About these data: all values are estimated by a machine-learned model of the named method and are neither calculated nor measured. Some random noise has been added.

Method: surrogate r2SCAN; property: solute segregation energy (energy with the dopant at its preferred interface site less that with it in the semiconductor); structure: an extra Na atom between lattice sites at an interface site in the Zr2Si/Si(111) stack (remark: an idealized interface); value: -0.8 eV.
The relaxed separation work (lower of the values for leaving the impurity on the film or on the substrate) that surrogate r2SCAN+rVV10 assigns to monoclinic tungsten trioxide-type WO3(-101) covered first with 9.7e14 B atoms per square centimetre and then with Bi(0001) (remark: this method failed a lab check: a work of adhesion's change between two substrates) is 0.3 J/m2.
At the surrogate r2SCAN level, the interfacial work of separation (both surfaces relaxed, impurity retained by the one that binds it more strongly) for Ga(010) on WSi2(001) (molybdenum disilicide structure) with 3.2e14 atoms/cm² of F where the two meet (remark: not checked against measurements) is about 0.92 J/m².
At the surrogate HSE06 level, the binding energy (neutral pair relative to its separate neutral parts, positive if bound) for the H-on-N substitution next to the S_N substitutional defect in cubic BN is about 3.8 eV.
We report the surrogate HSE06 binding energy (drop in energy from two distant neutral defects to one neutral pair) for SiGe (F-43m) with an extra Fe atom between lattice sites sitting right next to Sr occupying one Ge site as 2.44 eV.
For reference, the surrogate HSE06 binding energy (energy released when two neutral defects form a neutral pair) for BN (F-43m) containing an interstitial O atom and one C atom in an interstitial position as nearest neighbours is about 3.5 eV.
The surrogate HSE06 number for the pair stabilization energy (energy saved by combining two neutral defects into a neutral complex) of Cd at a site normally held by Ge with Ca substituting for Ge as its nearest neighbour in Ge is 1.2 eV.
Going by surrogate r2SCAN, the interfacial work of separation for the Ni(001)/VC(001) (rock salt structure) stack with P at 11.7 atoms per nm² between the layers (remark: not checked against measurements) should be 0.4 J/m².
We consider the Eu (bcc)/Ge(001) heterointerface hosting a single Al interstitial (remark: an idealized interface), for which the surrogate r2SCAN dopant segregation energy (best interface site relative to the semiconductor interior, negative if the interface is preferred) is -3.4 eV.
For the pair stabilization energy (energy saved by combining two neutral defects into a neutral complex) of the nearest-neighbour pair of As occupying one N site and one Te atom in place of a host O atom in Si2N2O (Cmc21), surrogate HSE06 yields 0.9 eV.
